rhombohedral K<sub>2</sub>Sr(SeO<sub>3</sub>)<sub>2</sub> [R-3m] / ML-r2SCAN + spin-orbit coupling / conduction spin splitting coefficient α: 0.0000 eV Å
trigonal Cu<sub>2</sub>SnTe<sub>3</sub> [P-3m1] / ML-r2SCAN+rVV10 / colour CIELAB (L*): 78.2
Ag3Zn [Immm] / ML-DFT-r2SCAN / volume: 16.5 Å³/atom
orthorhombic CrNi<sub>2</sub>B<sub>4</sub> [Cccm] / ML-DFT-r2SCAN / colour CIELAB (L*): 77.3
triclinic C<sub>8</sub>H<sub>12</sub>Hg<sub>4</sub>S [P-1] / ML-r2SCAN+rVV10 shifted to the HSE06 gap / birefringence at long wavelengths: 0.33
tetragonal TiNi<sub>9</sub>Sn<sub>2</sub> [P4/mmm] / ML-DFT-r2SCAN / absorption of a small sphere in water (400 to 700 nm): 15.2 μm²/μm³
amorphous S44Ge9Te47 / ML-r2SCAN+rVV10 (remark: a learned potential made the glass) / mean coordination: 2.3
monoclinic SrC<sub>2</sub> [C2/c], (111) face / ML-DFT-r2SCAN / filled surface states above valence top: 0.251 eV
trigonal Mg<sub>2</sub>ZnMo<sub>6</sub>IrW<sub>3</sub> [P3m1] / ML-DFT-r2SCAN / lowest plasmon: 17.0 eV
orthorhombic MnAs<sub>3</sub>O<sub>6</sub> [Cmmm] / ML-r2SCAN+U / vibrational free energy (600 K): -66 meV/atom
rhombohedral Ca<sub>2</sub>TeS [R-3m] / ML-DFT-r2SCAN / r2SCAN gap without the coupling: 1.70 eV
Ca2Nb4Ni3Rh9Au6 [I4/mmm] / ML-DFT-r2SCAN / largest atomic moment: 0.45 μB